This document contains no calculations or measurements, only machine-learned estimates of what each named method would give. Some random noise has been added.

Question: For In(101) on SrO(001) with a sheet density of 5.0e14 chromium atoms per cm² where the two meet (remark: not checked against measurements), what is the relaxed adhesion energy (work per area to split the interface, minimized over which surface keeps the impurity) in surrogate r2SCAN meta-GGA? Answer: 0.78 J/m2.
Method: surrogate r2SCAN+rVV10; property: relaxed separation work; structure: the Pb(001)/YF3(001) interface after the addition of aluminum impurities at 2.3e14 cm⁻² (remark: this method failed a lab check: a work of adhesion's change between two substrates); value: 0.52 J/m2.
Within the surrogate r2SCAN meta-GGA approximation, the film-substrate work of separation (including relaxation, with the impurity remaining on the surface where it is more stable) for Ru(0001)/PbO(001) with 8.4 silicon atoms per square nanometre between film and substrate (remark: not checked against measurements) takes the value 0.2 J/m2.
For the relaxed work of separation (impurity left on the energetically preferred surface) for the Ca(111)/TiN(110) boundary decorated with an amount of hydrogen equivalent to 0.62 ML (remark: not checked against measurements), the surrogate r2SCAN meta-GGA value is about 2.7 J/m2.
The surrogate r2SCAN meta-GGA work of separation (relaxed separated slabs minus the joined interface, per unit area, with the impurity on its preferred side) for a film of Fe(110) on Ni2B(101) with 0.23 ML of hydrogen at the interface (remark: not checked against measurements) is 3.9 J/m2.
Note that the surrogate r2SCAN meta-GGA relaxed separation energy per unit area for N-terminated tungsten carbide-structured TaN(0001) covered first with fluorine impurities at 1.0e15 cm⁻² and then with Na(110) (remark: not checked against measurements) is 2.3 J/m2.
Surrogate r2SCAN meta-GGA interfacial work of separation for Fe(110) on baddeleyite-structured ZrO2(001) with 1.17 ML of fluorine trapped beneath the film (remark: not checked against measurements): 0.69 J/m2.
